- CaGa6Mn2Pd6 (No. 44): ML-r²SCAN absorption cross section per particle volume (C_abs/V) for a small sphere immersed in water, 700 to 1350 nm 4.58 μm²/μm³
- GeMoO6Sr (No. 149): ML-r²SCAN in-plane (ab) hole effective mass 4.2 m0
- RhIr3Si4 (Pm): ML-r²SCAN sound velocity v_T (shear mode) 2.99 km s⁻¹
- Ca2MgAlCu4Ni4 (Cmmm): ML-r²SCAN modulus of elasticity in tension 114 GPa
- O6Si2Sn (No. 83): ML-r2SCAN+rVV10 mass per unit volume 3.86 g/cc
- BaGa2Zn4 (No. 71): ML-r²SCAN absorption cross section per particle volume (C_abs/V) for a small sphere immersed in water, 400 to 700 nm 12.0 μm²/μm³
- AuLa3 (No. 63): ML-r²SCAN imaginary part of the interband dielectric function at 3 eV 6.98
- Br6Gd2KLa3O5Sr (No. 8): ML-HSE mass per unit volume 4.97 g/cc